Crystal	Symmetry	Case	Theory	Migration barrier Em [eV]
Cu2 O4 Si1	Fddd, no. 70	silicon vacancy migration, ion charge: 2, path: the easiest	ML-r2SCAN+U on a learned potential's paths	2.33
Al2 As5 Cu3 Na6 Si2	P1̄, no. 2	Cuᵢ diffusion, ion charge: 1, path: the easiest	ML-r2SCAN+rVV10 on a learned potential's paths	0.39
Co1 Ta2 V3	R3̄m, no. 166	cobalt vacancy migration, path: the easiest	ML-r2SCAN on a learned potential's paths	2.03
Sc3MgRu2	P4/mmm	Sc migration by the vacancy mechanism, path: the easiest	ML-r2SCAN on a learned potential's paths	0.88
Fe1 Nb3 O24 P6	R3, no. 146	phosphorus vacancy migration, ion charge: 2, path: the easiest	ML-r2SCAN+U on a learned potential's paths	2.21
Bi7 Ga1 O12	C2/c, no. 15	oxygen vacancy migration, ion charge: -2, path: the easiest	ML-HSE06 on a learned potential's paths	0.66
magnesium metaniobate	Pbam, no. 55	oxygen vacancy migration, ion charge: -2, path: the easiest	ML-r2SCAN on a learned potential's paths	0.78
BeTe	F-43m	Te migration by the vacancy mechanism, charge: -2, path: the easiest	ML-r2SCAN on a learned potential's paths	2.40